# A fitted model's guesses

potassium cyanate in Ima2 was studied in ML-GW (G0W0 from r2SCAN), where its estimated least direct gap equals 8.10 eV.
Within ML-DFT-r2SCAN, Sr3Si2As4 in C2/c is found to have an estimated least direct gap of 1.26 eV.
C28H24Se6 in P-1 was studied in ML-DFT-HSE06, where its estimated least direct gap equals 3.08 eV.
Within ML-DFT-HSE06, ZnHf2PN5 in Cm is found to have an estimated least direct gap of 3.25 eV.
C12H11FO4S in P-1 was studied in ML-DFT-HSE06, where its estimated least direct gap equals 4.11 eV.
Within ML-r2SCAN+U, GeSb2O6 in C2/m is found to have an estimated least direct gap of 2.22 eV.
Rb2IrF7 in C2/c was studied in ML-DFT-HSE06, where its estimated least direct gap equals 2.71 eV.
Within ML-r2SCAN+rVV10, K2LiLuAs2 in Ibam is found to have an estimated least direct gap of 1.92 eV.
Within ML-DFT-HSE06, YV2O5 in P-1 is found to have an estimated least direct gap of 1.75 eV.
Within ML-DFT-r2SCAN, BaMoTeO5F2 in P2_1/c is found to have an estimated least direct gap of 3.22 eV.
PaRuI6 in P-31m was studied in ML-r2SCAN+rVV10, where its estimated least direct gap equals 0.68 eV.
InGaAl2S4 in I422 was studied in ML-r2SCANh, where its estimated least direct gap equals 1.70 eV.